tetragonal MoO2(101) on A15 Nb3Au(100) by ML-r2SCAN+rVV10 (remark: this method failed a lab check) => W_sep 3.71 J/m²
fcc Ni(111) on hexagonal WS2(0001) by ML-r2SCAN+rVV10 (remark: this method failed a lab check) => W_sep 1.17 J/m²
α-Li2O(111) on tetragonal InGaP2(001) [zincblende (100)], lattice match 4 by ML-r2SCAN+rVV10 (remark: this method failed a lab check) => W_sep 0.82 J/m²
hexagonal NiSb(0001) on orthorhombic K2Se3(010) by ML-r2SCAN+rVV10 (remark: this method failed a lab check) => W_sep 1.62 J/m²
Pnma PrScO3(101) on F-43m GaP(110) by ML-r2SCAN+rVV10 (remark: this method failed a lab check) => W_sep 1.29 J/m²
orthorhombic Ag2BaSnS4(001) on cubic CdSe(111)A, lattice match 2 by ML-r2SCAN+rVV10 (remark: this method failed a lab check) => W_sep 0.69 J/m²
P-62m Pd2Ge(11-21) on R-3c InF3(01-12) by ML-r2SCAN+rVV10 (remark: this method failed a lab check) => W_sep 0.78 J/m²
rhombohedral ZnSnF6(01-12) on cubic Xe(110) by ML-r2SCAN+rVV10 (remark: this method failed a lab check) => W_sep 0.12 J/m²
face-centered cubic Pb(100) on trigonal MgCl2(0001) by ML-r2SCAN+rVV10 (remark: this method failed a lab check) => W_sep 0.20 J/m²
trigonal PtS2(0001) on rhombohedral YOF(0001) by ML-r2SCAN+rVV10 (remark: this method failed a lab check) => W_sep 0.28 J/m²
orthorhombic Ru2Si(010) on tetragonal SnO2(101) by ML-r2SCAN+rVV10 (remark: this method failed a lab check) => W_sep 2.51 J/m²
Fddd TiSi2(010) on P-3m1 Tm2O2S(0001) by ML-r2SCAN+rVV10 (remark: this method failed a lab check) => W_sep 1.12 J/m²
tetragonal Sn(110) on cubic C(111) by ML-r2SCAN+rVV10 (remark: this method failed a lab check) => W_sep 3.61 J/m²
orthorhombic NiGe(001) on TiO2(100) (P4_2/mnm) by ML-r2SCAN+rVV10 (remark: this method failed a lab check) => W_sep 0.79 J/m²
orthorhombic IrGe(011) on antifluorite K2S(111) by ML-r2SCAN+rVV10 (remark: this method failed a lab check) => W_sep 0.66 J/m²
bct In(101) on anosovite-type Ta3N5(001), lattice match 2 by ML-r2SCAN+rVV10 (remark: this method failed a lab check) => W_sep 1.17 J/m²